Learned estimates of DFT results for possibly hypothetical materials.

When the InSb/InP heterojunction on GaAs(001) is calculated with ML-HSE06 + SOC (remark: this method failed a lab check), the hole barrier from the first layer into the second is 1.68 eV.